Task: estimate the ML-DFT-r2SCAN result for Mo₄Rh₄Ti₃ (space group I4/mmm, No. 139).
Answer: universal anisotropy index (5G_V/GR + KV/KR − 6) 0.36

Q: What does ML-DFT-r2SCAN give for B₃CuNb₅ (space group C2/m, No. 12)?
A: The imaginary part of the dielectric constant due to interband transitions at 5 eV is 12.4.

Task: estimate the ML-r2SCAN+rVV10 result for Br₆FrK₂La (space group R3, No. 146).
Answer: m*_DOS,h 19.8 mₑ

Task: estimate the ML-DFT-r2SCAN result for Fe₃Mn₄V (space group Pmmm, No. 47).
Answer: fractional change in magnetic moment per fractional change in volume 0.91

Q: What does ML-DFT-r2SCAN give for Ca₂In₃MgPd₄ (space group P4̄m2, No. 115)?
A: The ρλ product along the least favorable axis is 18.0 ×10⁻¹⁶ Ω m².

Task: estimate the ML-r2SCAN+rVV10 result for K₅Sn₃Te₁₂ (space group P6̄2m, No. 189).
Answer: largest intraband plasma frequency 3.00 eV

Q: What does ML-SCAN give for IrMg₂W₄ (space group P4/mmm, No. 123)?
A: The density of states at the Fermi level is 0.441 per eV per atom.

Task: estimate the ML-r2SCAN shifted to the HSE06 gap result for Pb5(PO4)3I (space group P63/m).
Answer: Abbe's number 21.4